{"formula": "C28H32Cl2MnN8Au2", "sg": "R3", "xc": "ML-r2SCAN+rVV10", "bulk modulus [GPa]": 12.9}
{"formula": "M-NbNdO4", "case": "T/K = 300", "xc": "ML-r2SCAN", "isotopically pure lattice thermal conductivity [W/(m K)]": 3.6}